ZrIr₃(100) [Pm-3m] on AlInAs₂(100) [P-4m2] [zincblende (110)] was studied in ML-r²SCAN+rVV10 with HSE06 band edges (remark: this method failed a lab check), where its hole barrier equals 0.84 eV.
Within ML-r²SCAN+rVV10 with HSE06 band edges, RuO₂(101) [P4₂/mnm] on Lu₂O₃(110) [Ia-3] (remark: this method failed a lab check) is found to have a hole barrier of 2.42 eV.
Ti₆O(10-10) [P-31c] on SrSb₂O₆(10-11) [P-31m] was studied in ML-r²SCAN+rVV10 with HSE06 band edges (remark: this method failed a lab check), where its hole barrier equals 4.57 eV.
Within ML-r²SCAN+rVV10 with HSE06 band edges, Pmmn Cu3Sn(001) on R-3m RbLuSe2(0001) (remark: this method failed a lab check) is found to have a hole barrier of 0.00 eV.
Within ML-r²SCAN+rVV10 with HSE06 band edges, Pt(110) [Fm-3m] on SrSi₆N₈(100) [Imm2] (remark: this method failed a lab check) is found to have a hole barrier of 1.90 eV.
NbSi₂(10-10) [P6₂22] on BiCuS₂(001) [Pnma] was studied in ML-r²SCAN+rVV10 with HSE06 band edges (remark: this method failed a lab check), where its hole barrier equals 1.05 eV.
Within ML-r²SCAN+rVV10 with HSE06 band edges, TaC(100) [Fm-3m] on LaLuO₃(100) [Pnma] (remark: this method failed a lab check) is found to have a hole barrier of 3.82 eV.
Ir(111) [Fm-3m] on LaSF(001) [P4/nmm] was studied in ML-r²SCAN+rVV10 with HSE06 band edges (remark: this method failed a lab check), where its hole barrier equals 2.33 eV.